Estimated by a model fitted to DFT

When orthorhombic SrV₂O₆(100) on orthorhombic CuSbS₂(001) is calculated with estimated r2SCAN+rVV10, the work per unit area to separate the interface into two free surfaces is 0.39 J/m2.